Calculated results with some random noise added

Task: estimate the approximate DFT-HSE06 result for a complex of F replacing O and Ge replacing Zr (FO–GeZr) in monoclinic zirconia.
Answer: binding energy of the complex (isolated defects minus complex) for neutral pair from neutral constituents 1 eV

Q: What does approximate DFT-HSE06 give for a complex of Ta replacing Hf and the H interstitial (Ta_Hf–H_i) in polar orthorhombic hafnium oxide [Pca21, orthorhombic]?
A: The binding energy of the complex (isolated defects minus complex) for Ta_Hf[-] + H_i[-] -> (Ta_Hf–H_i)[2-] is 0.14 eV.

Q: What does approximate DFT-HSE06 give for a complex of B replacing Al and Si replacing Al (BAl–SiAl) in wurtzite aluminum nitride?
A: The binding energy of the complex (isolated defects minus complex) for B_Al[0] + Si_Al[-] -> (B_Al–Si_Al)[-] is 0.61 eV.

Q: What does approximate DFT-HSE06 give for a complex of C replacing O and the F interstitial (C_O–F_i) in quartz (silica) [P3221, trigonal] (remark: C_O–F_i can rearrange into a lower defect; F_i can rearrange into a lower defect)?
A: The binding energy of the complex (isolated defects minus complex) for C_O[2+] + F_i[-] -> (C_O–F_i)[+] is 4.96 eV.